Surrogate-model predictions

[estimated r²SCAN] polar orthorhombic HfO2, Fe_i migration, q=+2: migration barrier = 2.64 eV
[ML-estimated HSE] θ-Al2O3, P_i migration, q=+1: migration barrier = 0.66 eV
[estimated r²SCAN] rock-salt TiC, vacancy-mediated vanadium diffusion on the C sublattice: migration barrier = 4.72 eV
[surrogate HSE] ordered zinc-blende Si0.5Ge0.5, Sr_i migration, q=+2: migration barrier = 1.66 eV
[ML-estimated r²SCAN] GaSb in F-43m, B migration by the interstitial mechanism, zinc-blende, charge 0: migration barrier = 0.57 eV
[ML-HSE] wurtzite GaN, Ta_i migration, q=+4: migration barrier = 1.58 eV
[ML-predicted r²SCAN] GeO2 in P42/mnm, Fe migration by the interstitial mechanism, rutile, charge +2: migration barrier = 0.78 eV
[ML-predicted HSE] orthorhombic YF3, Ge_i migration, q=0: migration barrier = 0.74 eV
[surrogate r²SCAN] hexagonal La2O3, As_i migration, q=+5: migration barrier = 1.65 eV
[estimated r²SCAN] zinc-blende InP, Ru_i migration, q=+2: migration barrier = 1.36 eV
[surrogate HSE] bixbyite Sc2O3, migration of the S_O–V_O pair, q=+2: migration barrier = 1.95 eV
[ML-r²SCAN] CdTe in F-43m, Au migration by the interstitial mechanism, zinc-blende, charge +1: migration barrier = 0.49 eV
[ML-HSE] ZrO2 in P42/nmc, In migration by the vacancy mechanism, tetragonal, on Zr's site, paired with a vacancy of Zr, charge -5: migration barrier = 2.62 eV
[estimated r²SCAN] bulk 2H-WS2, I_i migration, q=+1: migration barrier = 0.9 eV
[ML-r²SCAN] Si2N2O in Cmc21, Ru migration by the interstitial mechanism, orthorhombic, charge +1: migration barrier = 0.65 eV
[ML-predicted r²SCAN] rock-salt TaC, migration of the F_Ta–V_Ta pair: migration barrier = 4.86 eV
[ML-estimated HSE] β-Si3N4, Ti_i migration, q=+1: migration barrier = 0.95 eV
[ML-estimated r²SCAN] fcc Ir, migration of the Sb_Ir–V_Ir pair: migration barrier = 2.44 eV
[surrogate r²SCAN] rutile SnO2, migration of the C_O–V_O pair, q=-2: migration barrier = 3.01 eV
[estimated r²SCAN] garnet Y3Al5O12, interstitial vanadium diffusion, q=+3: migration barrier = 1.15 eV
[surrogate HSE] 3C-SiC, N_i migration, q=-1: migration barrier = 2.53 eV
[estimated HSE] AsGa, Br–vacancy pair moving on the As sublattice, q=+3: migration barrier = 2.43 eV
[ML-r²SCAN] ZnSe in F-43m, Mo migration by the vacancy mechanism, zinc-blende, on Zn's site, paired with a vacancy of Zn, charge 0: migration barrier = 1.83 eV
[surrogate r²SCAN] ZnTe in F-43m, Be migration by the vacancy mechanism, zinc-blende, on Zn's site, paired with a vacancy of Zn, charge -2: migration barrier = 1.46 eV